Estimated by a model fitted to DFT

- A-La2O3, P occupying one O site adjacent to the Co_i defect: ML-predicted HSE06 (remark: shallow levels aren't counted) distance of the +7/+6 level below the conduction band 3.83 eV
- cubic diamond (C), nearest-neighbor pair of an extra, interstitial Cu atom and Ga substituting for C: estimated HSE06 (remark: shallow levels aren't counted) 0/-1 level below the conduction band minimum 0.55 eV
- tetragonal SrTiO3 [I4/mcm], nearest-neighbour configuration of Zn substituting for Sr and the Be interstitial: ML-estimated HSE06 (remark: shallow levels aren't counted) transition level below conduction band (+2/0) 0.18 eV
- zircon-type HfSiO4, complex of one Br atom in place of a host O atom and Sc occupying one Hf site at nearest-neighbour separation: surrogate HSE06 (remark: shallow levels aren't counted) +2/+1 transition level relative to the CBM (downward) 7 eV